ML-r²SCAN+rVV10 predicts that a stack of two LaSe2 monolayers (remark: this method failed a lab check) has a separation energy per unit area of 0.359 J/m2. ML-r²SCAN+rVV10 predicts that a stack of two ZrSe monolayers (remark: this method failed a lab check) has a separation energy per unit area of 0.483 J/m2. ML-r²SCAN+rVV10 gives a stack of two AlSiTe3 monolayers (remark: this method failed a lab check) a separation energy per unit area of 0.246 J/m2. ML-r²SCAN+rVV10 gives a stack of two TeAs monolayers (remark: this method failed a lab check) a separation energy per unit area of 0.346 J/m2. ML-r²SCAN+rVV10 predicts that a stack of two Mn2NiSe4 monolayers (remark: this method failed a lab check) has a separation energy per unit area of 0.471 J/m2. ML-r²SCAN+rVV10 gives a stack of two CuCl(OH) monolayers (remark: this method failed a lab check) a separation energy per unit area of 0.449 J/m2. ML-r²SCAN+rVV10 predicts that a stack of two Nb4Fe2PdSe12 monolayers (remark: this method failed a lab check) has a separation energy per unit area of 0.347 J/m2. ML-r²SCAN+rVV10 gives a stack of two NaW2O2Br6 monolayers (remark: this method failed a lab check) a separation energy per unit area of 0.242 J/m2.